| crystal | symmetry | functional | elastic anisotropy (universal index) |
|---|---|---|---|
| BaIn2B2O7 | Cmcm | ML-r2SCAN meta-GGA | 1.4 |
| Mg6Ta3Sn4MoRh5 | #47 | ML-r2SCAN meta-GGA | 0.22 |